Crystal & Space group & Theory & Volume [Å³ per atom] \\
\hline
Sc7As3S6 & P-31m, #162 & ML-r²SCAN+rVV10 & 21.1 \\